These calculated values have been blurred a little, so none is exact.

Going by approximate r²SCAN, the solute-vacancy binding energy (positive if they attract) for Zr migration by the vacancy mechanism in Ag (Fm-3m, fcc, on Ag's site, paired with a vacancy of Ag) should be 0.03 eV.
Based on approximate HSE06, the binding energy (positive if they attract) (between neutral defects) for v_B–H_i in cubic BAs is estimated at 2.83 eV.
Result for a rhombohedral Bi(0001)/rhombohedral In6WO12(0001) stack (remark: this method failed a lab check: a barrier's change between two metals on one substrate), approximate r2SCAN+rVV10 with HSE06 band edges level, electron barrier: about 0.4 eV.
For the hole barrier from the first layer into the second for the junction between In0.25Al0.75As0.3125P0.6875 and AlGaAs (Al content 37.5%), coherently strained to (001)-oriented GaAs, the approximate HSE06+SOC value is -0.40 eV.
Question: For the Al–vacancy pair moving on the C sublattice in diamond-cubic C (-2 charge state, unpaired electrons: 1) (remark: The r2SCAN search in the smaller supercell gave a path whose top lies 0.2 eV above this path's highest saddle in that same cell), what is the migration barrier (in all three dimensions) in approximate r²SCAN? Answer: 7.39 eV.
When 1L-HfSe2/1L-GaSe (remark: this method failed a lab check: barrier for holes) is treated with approximate r2SCAN+rVV10 with HSE06 band edges, the hole barrier from the lower sheet into the upper is about -0.4 eV.
Approximate HSE06 | C_S–N_S in 2H-WS2 (P6_3/mmc) (remark: C_S–N_S(-2) has its parts in two layers) | transition level above valence band (-1/-2) | 0.85 eV
With approximate r²SCAN, the energy relative to the main interface site (in place of Ge, in the third atomic layer of Ge) for Si0.5Ge0.5 on Ge(001) with a substitutional N impurity (Ge or Si site) at the interface (1.55×10¹⁴/cm²) (remark: another sort of site lies lower; the alloy is an ordered stand-in) is about 0.49 eV.
Property: binding energy (positive if they attract) (between neutral defects); system: Ta_W–v_W in 2H-WSe2; approximate HSE06 value: 0.71 eV.
